the interface between MnSb and ZrO<sub>2</sub> was studied in ML-DFT (r2SCAN) (remark: a learned potential made the glass; this method failed a lab check), where its effective work function equals 4.6 eV.
A substitutional niobium impurity at the titanium site in TiSn<sub>7</sub>O<sub>16</sub> in Immm (at the chemical potential limit most favorable to the defect) was studied in ML-r2SCAN with HSE06 band edges (remark: further charges may be stable), where its formation energy with Fermi level in mid gap equals -0.6 eV.